Machine-learning estimates, not calculations

At the ML-r²SCAN+rVV10 level, a film of titanium disilicide (010) (Cmcm) on barium bromide (001) (Pnma) (remark: this method failed a lab check: work of separation) shows an interfacial work of separation of 0.69 J/m².
At the ML-r²SCAN+rVV10 level, a film of xenon difluoride (101) (I4/mmm) on tellurium dioxide (101) (P41212) shows an interfacial work of separation of 0.25 J/m².
According to ML-r²SCAN+rVV10, a film of Ti2AlN(0001) (P63/mmc) on Ni2In3(01-11) (P-3m1) has an interfacial work of separation of 3.33 J/m².
According to ML-r²SCAN+rVV10, a film of CoGa(110) (Pm-3m) on palladium ditelluride (0001) (P-3m1) has an interfacial work of separation of 1.43 J/m².
According to ML-r²SCAN+rVV10, Fm-3m Yb(100) on P63/mmc Dy(0001) has an interfacial work of separation of 1.67 J/m².
At the ML-r²SCAN+rVV10 level, a film of copper(111) (Fm-3m) on LiPb(11-20) (R-3m) shows an interfacial work of separation of 1.8 J/m².
At the ML-r²SCAN+rVV10 level, a film of cadmium(0001) (P63/mmc) on IrGe(011) (Pnma) shows an interfacial work of separation of 1.65 J/m².
At the ML-r²SCAN+rVV10 level, a film of calcium pyroniobate (110) (Fd-3m) on hafnium triselenide (10-1) (P21/m) shows an interfacial work of separation of 0.68 J/m².
According to ML-r²SCAN+rVV10, a film of platinum manganese (110) (P4/mmm) on titanium monosilicide (210) (Pnma) has an interfacial work of separation of 3.34 J/m².
At the ML-r²SCAN+rVV10 level, a film of AuZn(111) (Pm-3m) on V3B4(110) (Immm) shows an interfacial work of separation of 2.87 J/m².
According to ML-r²SCAN+rVV10, a film of Hf3AlN(010) (Cmcm) on SiGe(110) (F-43m) (remark: this method failed a lab check: work of separation) has an interfacial work of separation of 3.71 J/m².
According to ML-r²SCAN+rVV10, a film of titanium carbide (100) (Fm-3m) on CsHgF3(100) (Pm-3m) (remark: this method failed a lab check: work of separation) has an interfacial work of separation of 1.27 J/m².
At the ML-r²SCAN+rVV10 level, a film of thallium(0001) (P63/mmc) on yttrium orthovanadate (100) (I41/amd) (remark: this method failed a lab check: work of separation) shows an interfacial work of separation of 0.48 J/m².
At the ML-r²SCAN+rVV10 level, a film of V3S(110) (I-42m) on niobium arsenide (001) (I41md) shows an interfacial work of separation of 3.81 J/m².
According to ML-r²SCAN+rVV10, a film of gold(111) (Fm-3m) on zinc sulfide (10-10) (P63mc) (remark: this method failed a lab check: work of separation) has an interfacial work of separation of 0.9 J/m².
At the ML-r²SCAN+rVV10 level, P63/mmc Ru(10-10) on Pa-3 RuSe2(100) (remark: this method failed a lab check: work of separation) shows an interfacial work of separation of 2.85 J/m².
At the ML-r²SCAN+rVV10 level, a film of La4Ti3O12(01-12) (R-3) on RuGa2(001) (Fddd) shows an interfacial work of separation of 1.14 J/m².
According to ML-r²SCAN+rVV10, a film of gold(111) (Fm-3m) on SrBiO3(011) (P21/c) (remark: this method failed a lab check: work of separation) has an interfacial work of separation of 0.86 J/m².
According to ML-r²SCAN+rVV10, an osmium(0001) coating on polar orthorhombic hafnia-structured zirconia(100) (remark: this method failed a lab check: a work of adhesion's change between two substrates) has an interfacial work of separation of 1.82 J/m².
According to ML-r²SCAN+rVV10, a film of Ti3O(0001) (P-31c) on rubidium iodate (11-20) (R3m) (remark: this method failed a lab check: work of separation) has an interfacial work of separation of 7.06 J/m².
According to ML-r²SCAN+rVV10, a film of ZrIr3(100) (Pm-3m) on nickel antimonide (10-11) (P63/mmc) has an interfacial work of separation of 4 J/m².
According to ML-r²SCAN+rVV10, a film of hafnium nitride (100) (Fm-3m) on mercuric fluoride (100) (Fm-3m) (remark: this method failed a lab check: work of separation) has an interfacial work of separation of 4.07 J/m².
According to ML-r²SCAN+rVV10, a film of zinc(0001) (P63/mmc) on PdGa(110) (P213) has an interfacial work of separation of 2.28 J/m².
At the ML-r²SCAN+rVV10 level, a film of tellurium trioxide (11-20) (R-3c) on silicon(111) (Fd-3m) shows an interfacial work of separation of 4.51 J/m².